Estimated by a model fitted to DFT

Calculations on Ca interstitial migration in 4H-SiC (2+ charge state) with ML-DFT-r2SCAN yield a migration barrier of 2.22 eV.

Calculations on Mo interstitial migration in zinc-blende BAs (neutral charge state) with ML-predicted DFT-r2SCAN yield a migration barrier of 2.68 eV.

With surrogate DFT-r2SCAN, we obtain for Ru migration by the interstitial mechanism in Si (space group Fd-3m) (diamond-cubic, charge +2) a migration barrier of 1.24 eV.

Calculations on Be interstitial migration in rhombohedral YOF (2+ charge state) with ML-DFT-HSE06 yield a migration barrier of 1.36 eV.

Calculations on Mo migration by the vacancy mechanism in InP (space group F-43m) (zinc-blende, on In's site, paired with a vacancy of In, charge -2) with ML-DFT-r2SCAN yield a migration barrier of 1.98 eV.

Calculations on diffusion of the Fe(Ti)-V(Ti) complex in anatase TiO2 (neutral charge state) with ML-DFT-r2SCAN yield a migration barrier of 2.28 eV.

Calculations on Hf migration by the interstitial mechanism in BeO (space group P63mc) (wurtzite, charge +4) with ML-estimated DFT-r2SCAN yield a migration barrier of 2.91 eV.

Calculations on Cr interstitial migration in zinc-blende BN (neutral charge state) with surrogate DFT-HSE06 yield a migration barrier of 2.17 eV.